Estimates, from a fitted model

Columns: ML-estimated direct gap [electronvolts]; ML-estimated melting point [K]; ML-estimated band gap energy [eV]
Cs2 Ge1 O6 Se1 (R-3, no. 148) 5.37, 1023, 4.61
GeS0.28Se0.72 (Pnma) 1.29, 862, 1.29
Sr2.4Ba0.6Sc2WO9 4.03, 2330, 3.59
B3 Er1 O9 Sr3 6.41, 1743, 6.21
BiPbO3 (Fm-3m) 2.16, 1209, 1.78
S5 Te4 1.64, 560, 1.56
Mg1 O2 V1 3.10, 2497, 2.36
InSeCl0.95Br0.05 3.05, 917, 2.62
Bi1.94Sb0.06S3 1.45, 1014, 1.27
Mo1 O5 Sr2 3.84, 1706, 3.51
Ba0.6Tm2Hg0.4S4 2.47, 1766, 2.32
Ag1 In1 Se3 Sr1 2.01, 1202, 1.82
SrLaRhMnO6 1.77, 1892, 1.06
In0.15Ge0.85S 1.91, 883, 1.68
Ag4GeTe4 0.67, 811, 0.75
Al1 Ir1 Se1 1.17, 1707, 1.18
Sn0.97Ge0.03Se 0.97, 1006, 0.86
Na1 Sm1 Te2 2.47, 1525, 2.01
In2 Pd3 S6 Se4 Tl2 1.48, 912, 1.22
La2 N6 Zr3 1.85, 2249, 1.92
SrS1.88N0.12H0.24 2.55, 1070, 2.26
K5 Sb8 0.74, 812, 0.63
(CH3NH3)3Na2I9 (P6_3/mmc, no. 194) 3.15, 502, 2.40
Ba1 Co2 Se3 0.90, 1326, 0.53